Estimates, from a fitted model

Columns: ML-estimated incompressibility [GPa]; ML-estimated enthalpy of formation ΔH_f [eV/atom]; ML-estimated melting point [K]
Co3Ca2Se2I3O11 = 46 -1.46 1100
GdPd2.85Cu0.15B0.44 = 140 -0.78 1500
W2O = 320 -0.60 2300
TlHo2LiGe2 = 72 -0.68 1500
PtCo3 = 210 -0.11 1700
Be5Ge = 110 0.01 1500
Mg0.99Mn0.01O2H2 (space group P-3m1) = 41 -1.91 1000
AsTeZrTi = 90 -1.09 2000